Estimates for ideal, clean interfaces

lithium (110)/La2BiO2 (103) stack by surrogate r²SCAN+rVV10 -> W_sep 1.1 J/m²
zinc tungstate (010)/barium trisulfide (001) stack by surrogate r²SCAN+rVV10 -> W_sep 0.41 J/m²
Pm-3m CsPbCl3(100) on P-3m1 MgO2H2(0001) by surrogate r²SCAN+rVV10 -> W_sep 0.33 J/m²
ruthenium disulfide (100)/perovskite calcium stannate (010) stack by surrogate r²SCAN+rVV10 -> W_sep 1.25 J/m²
HoRh (100)/BaMg2Bi2 (10-11) stack by surrogate r²SCAN+rVV10 (remark: this method failed a lab check: work of separation) -> W_sep 1.93 J/m²
iron diphosphide (010)/zinc oxide (10-10) stack by surrogate r²SCAN+rVV10 -> W_sep 1.16 J/m²
Fm-3m YH2(110) on Pnma MoGe2(101) by surrogate r²SCAN+rVV10 -> W_sep 2.22 J/m²
vanadium diboride (10-12)/thorium monotelluride (100) stack by surrogate r²SCAN+rVV10 -> W_sep 4.18 J/m²